Machine-learning estimates for real and hypothetical materials:

gold(I) chloride (space group I4₁/amd), S_Cl center / ML-DD-RSH-CAM (remark: further charges may be stable) / E(0/1-) - E_VBM: 1.66 eV
molybdenum sulfide selenide (space group P3̄m1), Tm_Mo center / ML-r2SCAN+rVV10 with HSE06 band edges (remark: further charges may be stable; 4f levels left out) / E(0/1-) - E_VBM: 0.17 eV
radium molybdenum oxide Ra₃Mo₂O₉ (space group R3̄c), Oᵢ center / ML-r2SCAN with HSE06 band edges (remark: further charges may be stable) / E(0/1-) - E_VBM: 2.60 eV
Ba3As14 (space group P21/c), C on As's site / ML-HSE (remark: further charges may be stable) / E(0/1-) - E_VBM: 0.56 eV
terbium tantalate (space group C2/c), N_O center / ML-r2SCAN with HSE06 band edges (remark: further charges may be stable; 4f levels left out) / E(0/1-) - E_VBM: 1.91 eV
silver indium aluminum telluride Ag₂InAlTe₄ (space group I4̄), Mg_Al center / ML-HSE (remark: further charges may be stable) / E(0/1-) - E_VBM: 0.05 eV
SrCa2SnTe4 (space group I4/mmm), N on Te's site / ML-DD-RSH-CAM (remark: further charges may be stable) / E(0/1-) - E_VBM: 0.00 eV
Ba2LaSbO6 (space group R-3), N on O's site / ML-HSE (remark: further charges may be stable) / E(0/1-) - E_VBM: 2.24 eV
AgAl₃As₂Se₂ (space group P4̄m2), Ga_As center / ML-r2SCAN with HSE06 band edges (remark: further charges may be stable) / E(0/1-) - E_VBM: 0.81 eV
sodium lithium silicide Na₂LiSi₃ (space group P3̄m1), Mg_Na center / ML-HSE (remark: further charges may be stable) / E(0/1-) - E_VBM: 1.18 eV
magnesium silicon phosphide (space group I4̄2d), Co_Mg center / ML-HSE (remark: further charges may be stable) / E(0/1-) - E_VBM: 1.67 eV
silver bismuth fluoride AgBi₄F₁₃ (space group I4̄), O_F center / ML-r2SCAN with HSE06 band edges (remark: further charges may be stable) / E(0/1-) - E_VBM: 1.58 eV